rhombohedral BHIBr in R3m was studied in ML-r2SCAN+rVV10 shifted to the HSE06 gap, where its c-axis refractive index at 589 nm equals 1.9.
Within ML-r2SCAN shifted to the HSE06 gap + spin-orbit coupling, orthorhombic Rb$_{15}$In$_{6}$Sn$_{4}$Bi$_{9}$Sb$_{6}$ in Cmcm is found to have a c-axis refractive index at 589 nm of 3.6.
tetragonal Ca$_{3}$MgZn$_{12}$O$_{16}$ in I4/mmm was studied in ML-r2SCAN shifted to the HSE06 gap, where its c-axis refractive index at 589 nm equals 2.0.
trigonal CoSb$_{2}$O$_{6}$ in P-31m was studied in ML-r2SCAN+U shifted to the HSE06 gap, where its c-axis refractive index at 589 nm equals 1.9.
Within ML-r2SCAN+rVV10 shifted to the HSE06 gap, tetragonal Sr$_{5}$BiAsO$_{2}$ in P4/mmm is found to have a c-axis refractive index at 589 nm of 2.9.
Within ML-r2SCAN shifted to the HSE06 gap, tetragonal Zr$_{2}$O$_{2}$SeS in P4mm is found to have a c-axis refractive index at 589 nm of 3.2.
(O₂)UF₅ in Cmmm, orthorhombic was studied in ML-r2SCAN+rVV10 shifted to the HSE06 gap, where its c-axis refractive index at 589 nm equals 1.7.
Within ML-r2SCAN+rVV10 shifted to the HSE06 gap, monoclinic V$_{2}$PbCl$_{6}$O$_{2}$F$_{2}$ in Cc is found to have a c-axis refractive index at 589 nm of 2.1.
rhombohedral SrFe$_{2}$O(BO$_{3}$)$_{2}$ in R32 was studied in ML-r2SCAN+U shifted to the HSE06 gap, where its c-axis refractive index at 589 nm equals 1.7.
monoclinic BiAuHfTe$_{4}$ in Cm was studied in ML-r2SCAN+rVV10 shifted to the HSE06 gap, where its c-axis refractive index at 589 nm equals 4.8.
Within ML-r2SCAN shifted to the HSE06 gap, monoclinic LuLi(SeO$_{4}$)$_{2}$ in Pm is found to have a c-axis refractive index at 589 nm of 1.7.
Cs2FeGaSe4 in Fddd was studied in ML-r2SCAN+rVV10 shifted to the HSE06 gap, where its c-axis refractive index at 589 nm equals 2.3.
rhombohedral Ba$_{2}$Sr$_{4}$Ca$_{3}$As$_{6}$ in R-3 was studied in ML-r2SCAN+rVV10 shifted to the HSE06 gap, where its c-axis refractive index at 589 nm equals 3.3.
Within ML-r2SCAN+rVV10 shifted to the HSE06 gap, trigonal K$_{2}$S in P31m is found to have a c-axis refractive index at 589 nm of 1.9.
Within ML-r2SCAN+rVV10 shifted to the HSE06 gap, orthorhombic MnYAgSeS$_{2}$ in Cmcm is found to have a c-axis refractive index at 589 nm of 2.9.
monoclinic AgBO$_{2}$ in P2$_{1}$ was studied in ML-r2SCAN shifted to the HSE06 gap, where its c-axis refractive index at 589 nm equals 1.9.
Within ML-r2SCAN+rVV10 shifted to the HSE06 gap, tetragonal Cs$_{2}$TiBr$_{4}$Cl$_{2}$ in I4/mmm is found to have a c-axis refractive index at 589 nm of 2.1.
Within ML-r2SCAN+rVV10 shifted to the HSE06 gap, monoclinic KRbZnS$_{2}$ in C2/c is found to have a c-axis refractive index at 589 nm of 2.0.
rhombohedral RbGaAl$_{2}$Br$_{8}$ in R-3 was studied in ML-r2SCAN+rVV10 shifted to the HSE06 gap, where its c-axis refractive index at 589 nm equals 1.9.
Within ML-r2SCAN+rVV10 shifted to the HSE06 gap, trigonal PbLuInCl$_{6}$ in P-31c is found to have a c-axis refractive index at 589 nm of 1.9.
tetragonal ordered Mg$_{2}$Sn$_{0.5}$Si$_{0.5}$ in P4/mmm was studied in ML-r2SCAN shifted to the HSE06 gap, where its c-axis refractive index at 589 nm equals 5.2.
tetragonal V$_{10}$Zn$_{3}$Hg$_{2}$O$_{30}$ in P4$_{2}$nm was studied in ML-r2SCAN+U shifted to the HSE06 gap, where its c-axis refractive index at 589 nm equals 2.2.
Within ML-r2SCAN+rVV10 shifted to the HSE06 gap, monoclinic Ba$_{3}$SiCl$_{2}$ in P2/m is found to have a c-axis refractive index at 589 nm of 2.8.
Within ML-r2SCAN+U shifted to the HSE06 gap, orthorhombic Ti$_{11}$VO$_{24}$ in Pmm2 is found to have a c-axis refractive index at 589 nm of 2.4.